tetragonal GaCaNa in P4/nmm; ML-r²SCAN; reflectivity at 650 nm 66.8 %
tetragonal Cu₂MgTb₂ in P4/mbm; ML-r²SCAN; reflectivity at 650 nm 60.3 %
monoclinic Sc₄Co₂La₃ in C2/m; ML-r²SCAN; reflectivity at 650 nm 57.5 %
In2Cu6P5 in I4/mmm; ML-r²SCAN; reflectivity at 650 nm 47.2 %
tetragonal Mg₂Fe₃ in P4/mmm; ML-r²SCAN; reflectivity at 650 nm 59.5 %
CaLa2Rh5 in Immm; ML-r²SCAN; reflectivity at 650 nm 59.9 %
tetragonal CuPt₄As₂ in P4/mmm; ML-r²SCAN; reflectivity at 650 nm 58.2 %
Co4Pt in R-3m; ML-r²SCAN; reflectivity at 650 nm 67.9 %
cubic RhRuCo₂ in Fm3̄m; ML-r²SCAN; reflectivity at 650 nm 68.8 %
monoclinic Au₂WSnNi₃Sr₂ in C2/c; ML-r²SCAN; reflectivity at 650 nm 54.9 %
tetragonal Rh₂Pt₃Ga₂₀Zn₅Y₁₀ in P4̄m2; ML-r²SCAN; reflectivity at 650 nm 57.3 %
YGaSb2 in C2221; ML-r²SCAN+rVV10; reflectivity at 650 nm 51.2 %
hexagonal Sc₃Mg₃Ge₂Al in P6̄2m; ML-r²SCAN; reflectivity at 650 nm 54.7 %
rhombohedral AlCuMgSr in R3m; ML-r²SCAN; reflectivity at 650 nm 62.9 %
NiCo3Sn8 in P2/m; ML-r²SCAN; reflectivity at 650 nm 53.3 %
tetragonal CaY₄C₂Sb in P4/mmm; ML-r²SCAN; reflectivity at 650 nm 37.3 %
hexagonal Ir₁₉La₅P₁₂ in P6̄2m; ML-r²SCAN; reflectivity at 650 nm 46.7 %
La5NiGa2 in Pbam; ML-r²SCAN; reflectivity at 650 nm 58.4 %
orthorhombic GaSn₃Sr in Imma; ML-r²SCAN; reflectivity at 650 nm 68.6 %
tetragonal La₅PS₄ in I4/mmm; ML-r²SCAN+rVV10; reflectivity at 650 nm 26.0 %
tetragonal Li₂As₃Ir₄O₁₁ in I4̄; ML-r²SCAN; reflectivity at 650 nm 19.6 %
orthorhombic Cu₃PdHf₂ in Fmmm; ML-r²SCAN; reflectivity at 650 nm 56.7 %
orthorhombic N₄MnHf₃ in Pmm2; ML-r²SCAN; reflectivity at 650 nm 43.4 %
trigonal Zn₂LiK₃F₉ in P3̄m1; ML-r²SCAN; reflectivity at 650 nm 5.0 %
Ni4Sb in I4/m; ML-r²SCAN; reflectivity at 650 nm 59.8 %
orthorhombic Pt₅RhHf₂ in Pbam; ML-r²SCAN; reflectivity at 650 nm 53.6 %
orthorhombic CuMg₂AsP in Pmmn; ML-r²SCAN+rVV10; reflectivity at 650 nm 22.7 %
Pd3Cu3Ga2 in P-62m; ML-r²SCAN; reflectivity at 650 nm 63.3 %
cubic Tl₂Zr₃O in P4₁32; ML-r²SCAN; reflectivity at 650 nm 52.1 %
Hf4RhPt2 in P42/mnm; ML-r²SCAN; reflectivity at 650 nm 55.0 %
orthorhombic Mn₅As in Cmmm; ML-r²SCAN; reflectivity at 650 nm 50.5 %
monoclinic Zn₃AgBa₂ in Cm; ML-r²SCAN; reflectivity at 650 nm 58.8 %